Machine-learning estimates, not calculations

Q: What does surrogate r2SCAN+rVV10 give for α-Th(110) deposited on orthorhombic KAuO₂(001) (remark: this method failed a lab check: work of separation)?
A: The ideal work of separation is 0.23 J/m^2.

Q: What does surrogate r2SCAN+rVV10 give for cubic Pd₃Sn(100) deposited on tetragonal MnAl(001)?
A: The ideal work of separation is 4.81 J/m^2.

Task: estimate the surrogate r2SCAN+rVV10 result for cubic AuZn(110) deposited on cubic Co₂MnGa(110).
Answer: ideal work of separation 3.1 J/m^2

Task: estimate the surrogate r2SCAN+rVV10 result for t-ZrO₂(101) deposited on rhombohedral KSmS₂(0001).
Answer: ideal work of separation 0.27 J/m^2

Q: What does surrogate r2SCAN+rVV10 give for hexagonal WN(101̄2) deposited on tetragonal Ti₄O₅(001)?
A: The ideal work of separation is 3.72 J/m^2.

Q: What does surrogate r2SCAN+rVV10 give for Pm-3m MgPd(110) on I-42m Zr3GeO8(001) (remark: this method failed a lab check: work of separation)?
A: The ideal work of separation is 1.42 J/m^2.

Task: estimate the surrogate r2SCAN+rVV10 result for cubic HgF₂(110) deposited on tetragonal Si₃Ge(112) [diamond structure (110)].
Answer: ideal work of separation 3.36 J/m^2

Task: estimate the surrogate r2SCAN+rVV10 result for hexagonal Mg(0001) deposited on orthorhombic ZnGeN₂(100) (remark: this method failed a lab check: work of separation).
Answer: ideal work of separation 2.09 J/m^2

Task: estimate the surrogate r2SCAN+rVV10 result for B2 HoHg(111) deposited on cubic GaSb(100) (remark: this method failed a lab check: work of separation).
Answer: ideal work of separation 2.39 J/m^2

Q: What does surrogate r2SCAN+rVV10 give for hexagonal YB₂(101̄1) deposited on cubic ErSb(100)?
A: The ideal work of separation is 1.52 J/m^2.

Task: estimate the surrogate r2SCAN+rVV10 result for Ni(001) on a GeO₂(0001) (quartz type) substrate (remark: this method failed a lab check: a work of adhesion's change between two substrates).
Answer: ideal work of separation 0.63 J/m^2

Task: estimate the surrogate r2SCAN+rVV10 result for tetragonal CoPt(100) deposited on orthorhombic Bi₂SiO₅(100) (remark: this method failed a lab check: work of separation).
Answer: ideal work of separation 2.13 J/m^2

Task: estimate the surrogate r2SCAN+rVV10 result for orthorhombic BaZnOS(010) deposited on cubic Ba₂MgWO₆(100).
Answer: ideal work of separation 0.7 J/m^2

Task: estimate the surrogate r2SCAN+rVV10 result for cubic Cu₃Au(100) deposited on body-centered cubic K(100).
Answer: ideal work of separation 1.18 J/m^2

Q: What does surrogate r2SCAN+rVV10 give for Rh(001) on a TaN(001) (rock salt type) substrate (remark: this method has passed no lab check, and failed one on pairs that react)?
A: The ideal work of separation is 4.42 J/m^2.

Q: What does surrogate r2SCAN+rVV10 give for hexagonal WS₂(0001) deposited on cubic AlAs(111)B?
A: The ideal work of separation is 0.47 J/m^2.

Q: What does surrogate r2SCAN+rVV10 give for cubic LaCd(100) deposited on L12 NbRh₃(111)?
A: The ideal work of separation is 3.48 J/m^2.

Task: estimate the surrogate r2SCAN+rVV10 result for P4/nmm ThOTe(001) on Pnma SrH2(011).
Answer: ideal work of separation 0.33 J/m^2

Q: What does surrogate r2SCAN+rVV10 give for Y(0001) on a ζ-Fe2N-type Mo₂C(101) substrate (remark: this method has passed no lab check, and failed one on pairs that react)?
A: The ideal work of separation is 3.68 J/m^2.

Q: What does surrogate r2SCAN+rVV10 give for Ce(001) on a scheelite-type HfGeO₄(001) substrate (remark: this method failed a lab check: a work of adhesion's change between two substrates)?
A: The ideal work of separation is 2.89 J/m^2.

Task: estimate the surrogate r2SCAN+rVV10 result for Pnnm PtGe2(101) on Fd-3m YIr2(111).
Answer: ideal work of separation 3.2 J/m^2

Task: estimate the surrogate r2SCAN+rVV10 result for Li(110) on an anti-CdI2-type Ta₂C(011̄1) substrate (remark: this method has passed no lab check, and failed one on pairs that react).
Answer: ideal work of separation 2.1 J/m^2

Q: What does surrogate r2SCAN+rVV10 give for tetragonal TaAs(101) deposited on rhombohedral BaSiF₆(112̄0) (remark: this method failed a lab check: work of separation)?
A: The ideal work of separation is 0.28 J/m^2.

Q: What does surrogate r2SCAN+rVV10 give for cubic SrHg(110) deposited on hexagonal HfB₂(101̄1)?
A: The ideal work of separation is 1.92 J/m^2.

Task: estimate the surrogate r2SCAN+rVV10 result for tetragonal CuMnAs(001) deposited on tetragonal YSi₂(001).
Answer: ideal work of separation 3.48 J/m^2

Task: estimate the surrogate r2SCAN+rVV10 result for matlockite-type CaHBr(001) deposited on hexagonal MoS₂(0001).
Answer: ideal work of separation 0.25 J/m^2

Q: What does surrogate r2SCAN+rVV10 give for rhombohedral BaSiF₆(112̄0) deposited on α-ZnAl₂S₄(111)?
A: The ideal work of separation is 0.62 J/m^2.

Task: estimate the surrogate r2SCAN+rVV10 result for F-43m GaAs(110) on P4/nmm SnO(001).
Answer: ideal work of separation 0.43 J/m^2

Q: What does surrogate r2SCAN+rVV10 give for Fm-3m Ca(111) on Pnma Ca2Ge(011) (remark: this method failed a lab check: work of separation)?
A: The ideal work of separation is 0.99 J/m^2.

Task: estimate the surrogate r2SCAN+rVV10 result for Fd-3m ZrMo2(100) on P4/nmm SmSF(001) (remark: this method failed a lab check: work of separation).
Answer: ideal work of separation 2.41 J/m^2

Task: estimate the surrogate r2SCAN+rVV10 result for trigonal Ta₂C(0001) deposited on orthorhombic Mo₂C(010).
Answer: ideal work of separation 5.34 J/m^2

Task: estimate the surrogate r2SCAN+rVV10 result for hexagonal WC(101̄0) deposited on CrB-type TaB(010).
Answer: ideal work of separation 5.67 J/m^2